Properties predicted by machine learning for materials that may not exist (not simulated directly)

Sr2ErBiO6 (space group P21/c), at 300 K by ML-r2SCAN -> constant-volume volumetric heat capacity ρc_v 2.36 MJ/(m³ K)
Sr4Sn3Te3Pd2Se2O25 (space group P-1) by ML-r2SCAN -> strongest infrared line wavenumber 598 cm⁻¹
Mo6Mn6P7 (space group P-6) by ML-r2SCAN -> unscreened free-electron (Drude) plasma energy 1.59 eV
Ca5Bi3F (space group I4/mcm), Te_Bi by ML-r2SCAN+rVV10 with HSE06 band edges (remark: further charges may be stable) -> donor level (0/+1) below Ec 0.03 eV
Ba2LaGeSe5 (space group Cmc21) by ML-r2SCAN+rVV10 -> electrical resistivity times electron mean free path (ρ·λ) for transport along the best axis 43.4 ×10⁻¹⁶ Ω m²
Ga5As3Se3 (space group Pmm2) by ML-r2SCAN -> electron DOS effective mass 0.119 mₑ
CuC6O2Au4SCl (space group Ima2) by ML-r2SCAN and r2SCAN+rVV10 -> maximum polar-mode LO frequency ωLO 2085 cm⁻¹
AlRhMoIr (space group F-43m) by ML-r2SCAN -> spin-orbit-corrected formation energy per atom -0.49 eV/atom
wurtz-stannite Cu2HgSiSe4(110)/trigonal AlPO4(10-10), coincidence cell 2 by ML-r2SCAN+rVV10 with HSE06 band edges -> band offset CBM(Cu2HgSiSe4) − CBM(AlPO4) -2.18 eV
CsBi4F13 (space group I-4) by ML-r2SCAN -> predicted Eg^dir 5.63 eV
Ba4N2HBr (space group R-3m) by ML-r2SCAN+rVV10 -> effective mass of conduction electrons within the a–b plane 0.65 mₑ
La8TmMg4Pd6 (space group Pm) by ML-r2SCAN -> rms electron group velocity at EF 2.36 ×10⁵ m/s
LuPt3B (space group P4mm) by ML-r2SCAN -> elastic tensor component C44 50.6 GPa
SrMnAsF(114) slab (space group P4/nmm), from the bulk band edges by ML-r2SCAN -> CBM depth below vacuum 2.42 eV
La2PtAl6 (space group P-3m1) by ML-r2SCAN -> vl 4.96 km/s
Sr4AgGe3 (space group Pmm2) by ML-r2SCAN -> ε″(633 nm) 12.1
BaAl2Sb2O7 (space group R32), at 300 K by ML-r2SCAN -> percentage of κ_lat carried by phonon coherences 7.6
SrThO3 (space group Pnma) by ML-r2SCAN -> first-moment Debye temperature 481 K
Ba4Sm2Ge4Te4Se (space group P-1) by ML-r2SCAN+rVV10 and r2SCAN -> hole polaron binding energy 22.6 meV
Zr2RuPdBi2 (space group I-42d) by ML-r2SCAN -> hole polaron binding energy 7.9 meV
SrV4O11 (space group P6322) by ML-r2SCAN + SOC -> conduction-electron spin splitting 0.6 meV
K3Na6Sn2Bi4 (space group C2/m) by ML-r2SCAN+rVV10 -> density 4.53 g cm⁻³
Sc2Zr3TaN6 (space group C2/m) by ML-r2SCAN -> width of the energy range where the principal components of Re ε differ in sign 0.000 eV
Ti6VO12 (space group R-3) by ML-r2SCAN -> lowest plasma frequency ωp 0.65 eV
hexagonal Zr(0001) on top of tetragonal WSi2(001) by ML-r2SCAN+rVV10 -> contact potential -0.24 eV
LaYGaSbO7 (space group Ima2) by ML-r2SCAN + SOC -> SOC-induced valence-band spin splitting 0.02 meV
Hf2Ti6V3In (space group I-4m2) by ML-r2SCAN -> total DOS at the Fermi energy calculated with SOC 0.94 per eV per atom
SrMg2Zr3AsN5 (space group P21/c) by ML-r2SCAN shifted to the HSE06 gap -> optical birefringence at 589 nm 0.47
PbSb4S7 (space group P-3m1) by ML-rev-vdW-DF2 -> net magnetization 0.000 μB/atom
LaPdAl2 (space group Cmcm) by ML-r2SCAN -> Poisson ratio (ν) 0.304
FeWO3N (space group P-1) by ML-r2SCAN+U -> density 7.36 g cm⁻³
Sc8C3OMo3 (space group R-3m) by ML-r2SCAN -> λ × ρ0 26.1 ×10⁻¹⁶ Ω m²